Within ML-r2SCAN meta-GGA, a dilute V solute in Sn (I41/amd) is found to have a heat of solution from its element of 0.9 eV. A neutral vacant phosphorus site (Va_P) in orthorhombic Co₂BPSe₆ (Pnnm, #58) (phosphorus chemical potential at its upper limit) was studied in ML-r²SCAN+rVV10, where its formation energy equals 1.5 eV. Within ML-HSE06 hybrid DFT, monoclinic LiSbTeS (0 1 0) (Cc, #9) (from the bulk band edges) is found to have an ionization potential of 5.2 eV. the interface of InₓGa₁₋ₓSb (x = 0.25) with Al₀.₅Ga₀.₅As₀.₂₅Sb₀.₇₅, strained to Zn₀.₆₂₅Cd₀.₃₇₅Se (001) was studied in ML-HSE06 + spin-orbit coupling (remark: this method failed a lab check), where its hole barrier from the first layer into the second equals 0.5 eV. Within ML-r2SCAN meta-GGA, c-BN(110) with a WIr₃ overlayer is found to have an interface energy of 4.4 J/m². a-Al₀.₆₄Si₀.₃₂Ti₀.₀₄O₁.₆₈ was studied in ML-r2SCAN meta-GGA (remark: a learned potential made the glass), where its estimated gap with tail states equals 3.3 eV. hexagonal MgIn₃TiN₅ (P6̄, #174) was studied in ML-r2SCAN meta-GGA, where its static dielectric constant equals 16. Within ML-r2SCAN meta-GGA, LaCoH6 (R-3m) is found to have a mean electron effective mass of 0.8 electron masses.